Estimates for ideal, clean interfaces

compound, theory, remark, result
I4/mcm CoSn2(110)/Fm-3m Li3Sb(111) junction, ML-estimated r2SCAN+rVV10, this method failed a lab check: work of separation, interface separation energy 1.07 J/m^2
R-3m Ge4As2Te7(0001)/P-3m1 CaMg2As2(0001) junction, ML-estimated r2SCAN+rVV10, -, interface separation energy 0.61 J/m^2
Fm-3m Au(100)/I4/mcm Fe2B(001) junction, ML-estimated r2SCAN+rVV10, -, interface separation energy 3.28 J/m^2
Im-3m K(110)/Fm-3m YH2(110) junction, ML-estimated r2SCAN+rVV10, -, interface separation energy 0.61 J/m^2
P4132 Ta3Al2C(110)/P42/mnm Bi2MgO6(110) junction, ML-estimated r2SCAN+rVV10, this method failed a lab check: work of separation, interface separation energy 7.79 J/m^2
I4/mcm Ta2B(001)/Pm-3m BaSnO3(100) junction, ML-estimated r2SCAN+rVV10, this method failed a lab check: work of separation, interface separation energy 3.53 J/m^2
P-3m1 TiSe2(0001)/R-3m TlBiS2(0001) junction, ML-estimated r2SCAN+rVV10, this method failed a lab check: work of separation, interface separation energy 0.27 J/m^2
Pm-3n Nb3Ge(111)/Fm-3m Pd(111) junction, ML-estimated r2SCAN+rVV10, -, interface separation energy 4.47 J/m^2
Fd-3m NdPt2(110)/Pa-3 PdSb2(110) junction, ML-estimated r2SCAN+rVV10, -, interface separation energy 2.52 J/m^2
I4/mmm WSi2(001)/P4/mmm FeNi(001) junction, ML-estimated r2SCAN+rVV10, -, interface separation energy 4.03 J/m^2
P6/mmm LaCu2(10-10)/Fm-3m NaCl(110) junction, ML-estimated r2SCAN+rVV10, this method failed a lab check: work of separation, interface separation energy 0.53 J/m^2
P-3m1 Ta2C(01-11)/Im-3m Li(111) junction, ML-estimated r2SCAN+rVV10, -, interface separation energy 1.98 J/m^2
Im-3m V(100)/I4/mmm In(110) junction, ML-estimated r2SCAN+rVV10, -, interface separation energy 2.93 J/m^2
I4/mcm TlInTe2(100)/F-43m InAs(111)A junction, ML-estimated r2SCAN+rVV10, -, interface separation energy 0.67 J/m^2
Pm-3m ZrIr3(100)/P63/mmc TiSe(10-10) junction, ML-estimated r2SCAN+rVV10, -, interface separation energy 3.5 J/m^2
Fm-3m Cs2TeBr6(111)/Fm-3m RaF2(111) junction, ML-estimated r2SCAN+rVV10, -, interface separation energy 1.16 J/m^2
Co(0001) on Ta-ended TaB2(0001) (aluminium diboride structure), ML-estimated r2SCAN+rVV10, "this method has passed no lab check, and failed one on pairs that react", work of interfacial separation per unit area 5.32 J/m^2
P31c Ge3N4(10-10) on Fd-3m MgAl2O4(110), ML-estimated r2SCAN+rVV10, -, interface separation energy 2.41 J/m^2
Ag(001)/Li2SiO3(100), ML-estimated r2SCAN+rVV10, this method failed a lab check: a work of adhesion's change between two substrates, work of interfacial separation per unit area 0.43 J/m^2
Fm-3m NdSe(100) on P63/mmc PtSn(10-11), ML-estimated r2SCAN+rVV10, -, interface separation energy 2.09 J/m^2
P63/mmc AuSn(10-11) on Pnnm Zr2Se(010), ML-estimated r2SCAN+rVV10, -, interface separation energy 2.42 J/m^2
Pm-3m YB6(111)/P21/c MoO2(100) junction, ML-estimated r2SCAN+rVV10, -, interface separation energy 2.19 J/m^2
Fm-3m NbC(100)/P63/mmc Mg(0001) junction, ML-estimated r2SCAN+rVV10, -, interface separation energy 1.54 J/m^2
Pb(111) on Si3N4(10−10) (α-silicon nitride structure), ML-estimated r2SCAN+rVV10, this method failed its lab check, work of interfacial separation per unit area 1.24 J/m^2